Learned estimates of DFT results for real and hypothetical materials (not simulated directly).

With ML-r2SCAN meta-GGA, we obtain for the (121) surface of NiCrB4 [Pbam] a surface energy γ of 2.17 J/m².
With ML-r2SCAN meta-GGA, we obtain for the (001) surface of Li4Si3Se8 [C2/m] a surface energy γ of 0.18 J/m².
Calculations on the (0 1 3) facet of Ga₂Zn [Pnma] with ML-r2SCAN meta-GGA yield a surface energy γ of 0.54 J/m².
Calculations on the (210) surface of TaNb2P4 [F-43m] with ML-r2SCAN meta-GGA yield a surface energy γ of 1.11 J/m².
Calculations on the (0 0 1) facet of LiCdYTe₃ [Cmcm] with ML-r2SCAN+rVV10 yield a surface energy γ of 0.42 J/m².
Calculations on the (112) surface of GaTiCu [I4mm] with ML-r2SCAN meta-GGA yield a surface energy γ of 1.66 J/m².
Calculations on the (112̄1) facet of Ru₅Si₃O [P6₃/mcm] with ML-r2SCAN meta-GGA yield a surface energy γ of 1.92 J/m².
With ML-r2SCAN+rVV10, we obtain for the (0 0 1) facet of Li₃IrH₆ [C222₁] a surface energy γ of 0.50 J/m².